Surrogate-model predictions for possibly hypothetical materials (not first-principles results)

compound & space group & functional & Abbe coefficient \\
\hline
F13Hf2Na5 & No. 12 & ML-r2SCAN shifted to the HSE06 gap & 97 \\
Cr2N24P6Ra3W4 & No. 44 & ML-r2SCAN+U shifted to the HSE06 gap & 13 \\
C18H48S4Sn & No. 15 & ML-r2SCAN+rVV10 shifted to the HSE06 gap & 30 \\
ordered Na2Hf0.5Ti0.5F6 & No. 164 & ML-r2SCAN shifted to the HSE06 gap & 63 \\
F5NdRb2 & No. 63 & ML-r2SCAN shifted to the HSE06 gap & 89 \\
AlF6NaNi & No. 102 & ML-r2SCAN+U shifted to the HSE06 gap & 93 \\
Cl8Ga2Mg & No. 12 & ML-r2SCAN+rVV10 shifted to the HSE06 gap & 43 \\
CoO12Si4 & No. 2 & ML-r2SCAN+U shifted to the HSE06 gap & 19 \\
C14H11I2N & No. 8 & ML-r2SCAN+rVV10 shifted to the HSE06 gap & 11 \\
Ce4MgN7Yb & No. 39 & ML-r2SCAN shifted to the HSE06 gap & 9 \\
As2ClH21OSi10 & No. 4 & ML-r2SCAN+rVV10 shifted to the HSE06 gap & 23 \\
CuF6Ge & No. 146 & ML-r2SCAN shifted to the HSE06 gap & 75 \\
FH8N2O3P & No. 33 & ML-r2SCAN+rVV10 shifted to the HSE06 gap & 84 \\
FrO4SeTl & No. 1 & ML-r2SCAN shifted to the HSE06 gap & 34 \\
K2Sr(CrO4)2 & R-3m & ML-r2SCAN shifted to the HSE06 gap & 20 \\
Ba2Nb3O18Sr4Y3 & No. 2 & ML-r2SCAN shifted to the HSE06 gap & 30 \\